Estimated by a model fitted to DFT

Q: What does estimated HSE06 give for Mn on Hf's site next to a vacancy of O in monoclinic HfO2?
A: The binding energy associated with Mn_Hf(-2) + v_O(+2) → Mn_Hf–v_O(0) is 1.85 eV.

Q: What does ML-predicted HSE06 give for Y on Ga's site next to interstitial O in wurtzite GaN (P63mc)?
A: The stabilization energy of the pair in Y_Ga(0) + O_i(+1) → Y_Ga–O_i(+1) is 0.53 eV.

Q: What does estimated HSE06 give for a nearest-neighbor pair of a Mn atom occupying a W site and an Ag_W substitution in bulk 2H-WSe2?
A: The binding energy (positive if they attract) (Ag_W(0) + Mn_W(+1) → Ag_W–Mn_W(+1)) is 0.28 eV.

Task: estimate the ML-HSE06 result for a nearest-neighbor pair of a H_i interstitial and a nitrogen atom occupying an oxygen site in fluorite CeO2.
Answer: neutral complex dissociation energy 2.63 eV

Task: estimate the ML-predicted HSE06 result for a nearest-neighbor pair of Sn at a Si site and an Ag_Si substitution in silicon.
Answer: binding energy in the neutral charge state 0.29 eV

Task: estimate the surrogate HSE06 result for one Lu atom in place of a host Si atom as a nearest neighbour of S at a site normally held by O in α-quartz SiO2.
Answer: binding energy with pair and constituents neutral 1.98 eV

Task: estimate the ML-HSE06 result for Li on Al's site next to interstitial H in α-Al2O3.
Answer: binding energy of the -1 complex 1.7 eV

Q: What does estimated HSE06 give for beryllium on the indium site paired with oxygen replacing a phosphorus atom in zinc-blende InP?
A: The energy lowering upon pairing, Be_In(-1) + O_P(+1) → Be_In–O_P(0) is 0.7 eV.

Q: What does ML-HSE06 give for substitutional antimony on the silicon sublattice next to titanium at a carbon site in 4H-SiC?
A: The stabilization energy of the pair in Sb_Si(+1) + Ti_C(+1) → Sb_Si–Ti_C(+2) is 0.01 eV.

Task: estimate the surrogate HSE06 result for F on the O sublattice adjacent to the Be-on-Ge substitution in hexagonal GeO2.
Answer: binding energy for E_F pinned at the host's own trapped hole's level 0.77 eV

Q: What does surrogate HSE06 give for a nearest-neighbor pair of a carbon atom occupying a nitrogen site and arsenic at a boron site in h-BN (P63/mmc)?
A: The fixed-charge binding energy (q = 0) is 2.39 eV.

Q: What does ML-predicted HSE06 give for the Ba_Si substitutional defect and the F interstitial side by side in sinoite (Si2N2O)?
A: The binding energy of the pair in charge state +1 is 1.97 eV.

Q: What does ML-predicted HSE06 give for a single La atom replacing Zr paired with Se on the O sublattice at nearest-neighbour distance in zircon (ZrSiO4)?
A: The energy lowering upon pairing, La_Zr(+1) + Se_O(+3) → La_Zr–Se_O(+4) is 1.44 eV.

Q: What does surrogate HSE06 give for a Mg_W substitution next to Se in place of one S atom in 2H-WS2 (P63/mmc)?
A: The binding energy associated with Mg_W(-3) + Se_S(0) → Mg_W–Se_S(-3) is 0 eV.

Task: estimate the ML-estimated HSE06 result for interstitial Mn in the first coordination shell of the As-on-Si substitution in β-Si3N4.
Answer: binding energy (positive if they attract) (Fermi level at the conduction band's bottom) 0.83 eV

Q: What does ML-predicted HSE06 give for Zr occupying one Ga site as a nearest neighbour of Ta occupying one Ga site in β-Ga2O3?
A: The binding energy (positive if they attract) (Ta_Ga(0) + Zr_Ga(+1) → Ta_Ga–Zr_Ga(+1)) is 0.18 eV.